{"compound": "Li3Fe4As3P", "space_group": "P4mm, No. 99", "method": "ML-r²SCAN", "Im ε_inter at ħω = 1.5 eV": 16.3}
{"compound": "Fm-3m BaTe(100) on Ibam SiS2(010)", "method": "ML-r2SCAN+rVV10 with HSE06 band edges", "conduction band discontinuity ΔEc (positive if higher in BaTe) [eV]": 0.69}
{"compound": "Gd3Pd4", "space_group": "R-3, No. 148", "method": "ML-r²SCAN", "logarithmic volume derivative of the magnetic moment": 0.00}
{"compound": "Y2PdIrGa4", "space_group": "Amm2, No. 38", "method": "ML-r²SCAN", "ρ_calc [g/cm^3]": 8.50}
{"compound": "Sn3Mo2Pd3PtAu42", "space_group": "Amm2, No. 38", "method": "ML-r²SCAN", "Im ε_inter at ħω = 1.25 eV": 36.1}
{"compound": "BaZrTeO6", "space_group": "P-31c, No. 163", "method": "ML-r²SCAN", "electron eff. mass (ab plane) [m_0]": 0.64}
{"compound": "ZrTiO4", "space_group": "P2/c, No. 13", "system": "N incorporated on the O sublattice (N_O), in the growth limit that most favours this defect", "method": "ML-r2SCAN with HSE06 band edges", "remark": "further charges may be stable", "ΔEf(q = +2) with the Fermi energy at the VBM [eV]": -1.23}
{"compound": "Ag3IrO2(CN)4", "space_group": "P-1", "method": "ML-r²SCAN", "ρ_calc [g/cm^3]": 4.75}